Ca8TaMn7Ag4P8O8 [P-3m1] / ML-DFT-r2SCAN / modulus of elasticity in shear: 50 GPa
Zn(0001)–monolayer BiOCl interface / ML-r²SCAN+rVV10 with HSE06 band edges (remark: this method failed a lab check) / E_c − E_F at the interface: -0.23 eV
Rb10Ta5Cu5Te10As4Se6 [Fdd2] / ML-r²SCAN and r²SCAN+rVV10 / high-frequency relative permittivity: 5.58
glassy Ta0.75Zr0.21N0.04 / ML-DFT-r2SCAN (remark: a learned potential made the glass; the modulus is about 15% above a fully relaxed glass's) / elastic modulus: 119 GPa
amorphous Zr55Hf31La14 oxide / ML-r²SCAN+rVV10 (remark: a learned potential made the glass) / elastic modulus: 130 GPa
Al3 Ba1 Ir2 Nb6 Sn2 [I4/m, No. 87] / ML-DFT-r2SCAN / E_f: -0.43 eV atom⁻¹
β-AlInxGa1−xO3 (x = 0.25)/β-(InxGa1−x)2O3 (x = 0.125) interface, (−201) orientation, at the in-plane lattice constant of β-Al0.75Ga1.25O3 / an ML model of a dielectric-dependent hybrid + SOC (remark: this method failed a lab check) / VBO (first layer − the second layer): -0.20 eV
(100) Hf3 Ru2 Si1 surface [Fd-3m, No. 227] / ML-DFT-r2SCAN / workfunction: 3.77 eV
Ti4AlGe5Sb5 [P4/n] / ML-DFT-r2SCAN / predicted E_gap: 0.00 eV
P-62m Pd2Si(11-21) on P42/mnm TiO2(100) / ML-r²SCAN+rVV10 with HSE06 band edges (remark: this method failed a lab check) / E_c − E_F at the interface: 0.45 eV
Sb2MoO6 [P21/m] / ML-DFT-HSE06 / predicted E_gap: 2.66 eV
amorphous Si70Al30 oxynitride with 26% N / ML-DFT-r2SCAN (remark: a learned potential made the glass) / energy of formation: -2.40 eV atom⁻¹
HgGa2S2 [P63/mmc] / ML-DFT-r2SCAN / static dielectric constant: 9.9
Ga2 Mg2 O3 [C2/m, No. 12] / ML-DFT-r2SCAN / E_f: -2.08 eV atom⁻¹
Ir(100)–monolayer ZrS2 interface / ML-r²SCAN+rVV10 / unrelaxed work of separation W_sep: 2.34 J/m^2
AgTaO3 [Fd-3m] / ML-DFT-r2SCAN / E_f: -2.24 eV atom⁻¹
O4 Sm1 V1 [Cmcm, No. 63], Ni incorporated on the vanadium sublattice / ML-DFT-HSE06 (remark: further charges may be stable; 4f levels left out) / (-1/0) level relative to the valence band maximum: 2.27 eV
ZrSiSe–monolayer h-BN interface / ML-r²SCAN+rVV10 / unrelaxed work of separation W_sep: 0.27 J/m^2
Ge4 La3 Li2 Ni2 [Immm, No. 71], neutral Li vacancy defect, Li-rich / ML-DFT-r2SCAN / E_f: 1.12 eV
Ag2 Br2 Cd1 Cl2 [Pmn2_1, No. 31] / ML-r²SCAN+rVV10 / electron band mass: 0.32 m_e
(113) Ga6 Ti1 V1 surface [P4/mmm, No. 123] / ML-r²SCAN+rVV10 / workfunction: 4.33 eV
(20-21) B1 Fe6 Sn2 surface [P-62m, No. 189] / ML-DFT-r2SCAN / workfunction: 4.40 eV
Cl2 Mg2 O4 S1 [C2/c, No. 15], O vacancy defect, optimal growth conditions for forming the defect / ML-r²SCAN with HSE06 band edges (remark: further charges may be stable) / energy of defect formation with the Fermi level at the gap centre: 1.36 eV
Ni5 Pt1 Zn2 [I4/mmm, No. 139], neutral Zn vacancy defect, Zn-rich / ML-r²SCAN+rVV10 / E_f: 2.17 eV
ScAs/H-terminated diamond(100) interface / ML-DFT-r2SCAN / interface energy per unit area: 1.66 J/m^2
amorphous S74Ti26 oxide / ML-DFT-r2SCAN (remark: a learned potential made the glass) / energy of formation: -2.17 eV atom⁻¹
ZrRuSiNb [F-43m] / ML-DFT-r2SCAN / predicted E_gap: 0.00 eV
β-(AlxGa1−x)2O3 (x = 0.375)/β-AlxIn1−xGaO3 (x = 0.75) interface, (−201) orientation, at the in-plane lattice constant of β-AlIn0.25Ga0.75O3 / an ML model of a dielectric-dependent hybrid + SOC (remark: this method failed a lab check) / VBO (first layer − the second layer): -0.19 eV
ScZrTa2N4 [I4/mmm] / ML-DFT-r2SCAN / Drude plasma energy ħΩ_p: 8.09 eV
Sc2V2Fe3 [R-3m] / ML-DFT-r2SCAN / K_0: 90 GPa
YCuO2(11-20)/Ge(111) / ML-r²SCAN+rVV10 with HSE06 band edges / VBO (film − the substrate): -1.91 eV
Ba4ZnAg3 [Pmm2] / ML-DFT-r2SCAN / E_f: -0.22 eV atom⁻¹